Output of a DFT surrogate for real and hypothetical materials.

Q: What does ML-r2SCAN+rVV10 give for TlAlGeS3 (P21/m, monoclinic)?
A: The shear modulus μ is 24.2 GPa.

Task: estimate the ML-r2SCAN meta-GGA result for KCaAs2Y3O5Br2Cl4 (Cm, monoclinic).
Answer: shear modulus μ 11.7 GPa

Q: What does ML-r2SCAN+rVV10 give for LaAcGaN3 (C2/c, monoclinic)?
A: The shear modulus μ is 60 GPa.

Task: estimate the ML-r2SCAN+rVV10 result for Zn8In8SiGe7N24 (P-3m1, trigonal).
Answer: shear modulus μ 80 GPa